Learned estimates of DFT results:

the Cr2Ce2C3 (20-1) surface (space group C2/m) was studied in ML-DFT-r2SCAN, where its surface energy equals 1.66 J/m2. Au2AgMnS2IBr4 (space group Immm) was studied in ML-DFT-HSE06, where its electronic permittivity equals 6.16. CsCl-type PrHg (100) on monoclinic ZnAs2 (100) was studied in ML-r2SCAN+rVV10 with HSE06 band edges (remark: this method failed a lab check; 4f levels left out), where its electron barrier equals 0.33 eV. A neutral vacancy on the yttrium sublattice (VY) in SnZnY (space group P63/mmc) (μ_Y at the Y-rich limit) was studied in ML-DFT-r2SCAN, where its formation energy equals 2.90 eV. A vacancy on the barium sublattice (VBa) in SnBaO3 (space group Pnma) (defect formation energy minimized over growth conditions) was studied in ML-r2SCAN with HSE06 band edges (remark: further charges may be stable), where its formation energy with Fermi level in mid gap equals 3.03 eV. Within ML-r2SCAN with HSE06 band edges, a vacancy on the oxygen sublattice (VO) in Zr3Ca2O8 (space group C2/m) (defect formation energy minimized over growth conditions) (remark: further charges may be stable) is found to have a formation energy with Fermi level in mid gap of -0.91 eV. MoBiCrSmBa2O9 (space group Fm-3m) was studied in ML-r2SCAN+U and HSE06, where its static dielectric constant equals 46.7. Within ML-r2SCAN+rVV10 with HSE06 band edges, Au(111) on La2O3(0001) (A-type sesquioxide structure) is found to have an electron barrier of 3.20 eV. Within ML-DFT-r2SCAN, the (10-11) surface of MgPtSn2 (space group R-3m) is found to have a work function of 3.96 eV. Within ML-r2SCAN with HSE06 band edges, fluorine at the oxygen position (FO) in Al2SiO5 (space group Cmc21) (remark: further charges may be stable) is found to have a transition level above valence band (+1/0) of 5.42 eV. the Zn6AgNi5 (001) surface (space group Cmmm) was studied in ML-DFT-r2SCAN, where its work function equals 4.32 eV. the single-layer PdSe2/As (0001) interface was studied in ML-r2SCAN+rVV10 with HSE06 band edges (remark: this method failed a lab check), where its electron barrier equals 0.87 eV. TcIn31Te16S32 (space group P1) was studied in ML-r2SCAN+rVV10 (remark: without LO-TO splitting), where its highest zone-center phonon equals 346 cm-1. bilayer Fe3S4 was studied in ML-r2SCAN+rVV10 (remark: this method failed a lab check), where its work of separation equals 0.381 J/m². In2Y3RbSe6 (space group P-1) was studied in ML-r2SCAN and r2SCAN+rVV10, where its electronic permittivity equals 6.79. Within ML-r2SCAN+rVV10, amorphous As28Ge20Si11Te41 (remark: a learned potential made the glass) is found to have a density of 4.96 g/cm³.